LaSn3S6 in P2_1/m, monoclinic by ML-r2SCAN+rVV10 → imaginary dielectric function ε2 (interband only) at 5 eV 10.7
Ta2Pd6Pt in C2/m, monoclinic by ML-r²SCAN → imaginary dielectric function ε2 (interband only) at 5 eV 8.9
TaMo4C in P4mm, tetragonal by ML-r²SCAN → imaginary dielectric function ε2 (interband only) at 5 eV 17.0
PrY2Zn3Ge8 in C2/m, monoclinic by ML-r²SCAN → imaginary dielectric function ε2 (interband only) at 5 eV 8.6
CoPt4Cu3 in R-3m, rhombohedral by ML-r²SCAN → imaginary dielectric function ε2 (interband only) at 5 eV 5.31
MgZn2-type YRe2 by ML-r²SCAN → imaginary dielectric function ε2 (interband only) at 5 eV 10.3
SrMg3Zn2 in Immm, orthorhombic by ML-r²SCAN → imaginary dielectric function ε2 (interband only) at 5 eV 2.02
CaSn in Cmcm, orthorhombic by ML-r²SCAN → imaginary dielectric function ε2 (interband only) at 5 eV 5.97
Hf6In2B in P-62m, hexagonal by ML-r²SCAN → imaginary dielectric function ε2 (interband only) at 5 eV 8.7
Cr4SiGeC2 in P-6m2, hexagonal by ML-r²SCAN → imaginary dielectric function ε2 (interband only) at 5 eV 13.8
La6Y2Ir2Se2S3O in Immm, orthorhombic by ML-r2SCAN+rVV10 → imaginary dielectric function ε2 (interband only) at 5 eV 6.92
Sc2Zn3In3 in Pmmm, orthorhombic by ML-r²SCAN → imaginary dielectric function ε2 (interband only) at 5 eV 9.4
Hf5InSb3 in P63/mcm by ML-r²SCAN → imaginary dielectric function ε2 (interband only) at 5 eV 12.0
LaZr2Au4Ga in R-3m, rhombohedral by ML-r²SCAN → imaginary dielectric function ε2 (interband only) at 5 eV 8.29
Tb3Co2Ge3 in Cmcm, orthorhombic by ML-r²SCAN → imaginary dielectric function ε2 (interband only) at 5 eV 9.8
La2Mg4Si3Ni6Pt3 in P1 by ML-r²SCAN → imaginary dielectric function ε2 (interband only) at 5 eV 7.05
Ti6Cr4Fe3Mo5Ir10 in Cm, monoclinic by ML-r²SCAN → imaginary dielectric function ε2 (interband only) at 5 eV 13.3
SrCuZnGa2 in I-4m2, tetragonal by ML-r²SCAN → imaginary dielectric function ε2 (interband only) at 5 eV 5.87
Ni4Sc3Sn2 in P-3m1, trigonal by ML-r²SCAN → imaginary dielectric function ε2 (interband only) at 5 eV 9.3
HfPdPt2Cu2 in P-3m1 by ML-r²SCAN → imaginary dielectric function ε2 (interband only) at 5 eV 8.7
Sc3ZrTiN5 in R3m, rhombohedral by ML-r²SCAN → imaginary dielectric function ε2 (interband only) at 5 eV 6.57
TbDy7Fe8Tc8 in P4mm, tetragonal by ML-r²SCAN → imaginary dielectric function ε2 (interband only) at 5 eV 8.20
Zr3Mn3Al4Fe12 in Pmma, orthorhombic by ML-r²SCAN → imaginary dielectric function ε2 (interband only) at 5 eV 8.00
Ta2Ni3Si Laves phase by ML-r²SCAN → imaginary dielectric function ε2 (interband only) at 5 eV 9.1
LaY2ScRu3RhO3 in Pmma by ML-r²SCAN → imaginary dielectric function ε2 (interband only) at 5 eV 6.47
ClNiRh2 in P4/mmm, tetragonal by ML-r²SCAN → imaginary dielectric function ε2 (interband only) at 5 eV 4.29
Zr3Zn4Co5Cu3Ni6 in R3m, rhombohedral by ML-r²SCAN → imaginary dielectric function ε2 (interband only) at 5 eV 8.25
Zr2TiPtP in Pm by ML-r²SCAN → imaginary dielectric function ε2 (interband only) at 5 eV 10.1
SrLa2Ba in P4/mmm, tetragonal by ML-r²SCAN → imaginary dielectric function ε2 (interband only) at 5 eV 2.13
Zr2Co2Ni in Immm by ML-r²SCAN → imaginary dielectric function ε2 (interband only) at 5 eV 8.7
Li2ZnSn in F-43m by ML-r²SCAN → imaginary dielectric function ε2 (interband only) at 5 eV 4.77
TiSn2Ga4 in I4/mmm by ML-r²SCAN → imaginary dielectric function ε2 (interband only) at 5 eV 6.97